Machine-learning estimates, not calculations

At the ML-predicted r²SCAN+rVV10 level, cubic Ti2C(100)/orthorhombic CaCl2(100) (remark: this method failed a lab check: work of separation) shows an interfacial work of separation of 0.8 J m⁻².